Surrogate-model predictions for real and hypothetical materials (not simulated directly)

With an ML model of the study of adsorption in HSE06 (starting from r2SCAN's structures), we obtain for the (1-10) facet of triclinic H2Se4O9 (space group P1, no. 1) an adsorption energy of OH by HSE06 of 2.02 eV.
Calculations on Ge and Ir on each other's sites in IrAl6Ge2 (space group P-62m) (charge: 0) with ML-DFT-r2SCAN yield an energy to exchange two nearby atoms of 1.35 eV.
With ML-r2SCAN+rVV10, we obtain for non-crystalline Zr-W-O (cation ratio Zr:W = 54:46) (remark: a learned potential made the glass) a formation energy of -2.90 eV/atom.
Calculations on the (10-10) facet of trigonal Pt3Pd2Au4 (space group P-3m1, no. 164) with ML-r2SCAN+rVV10 yield a work function of 5.41 eV.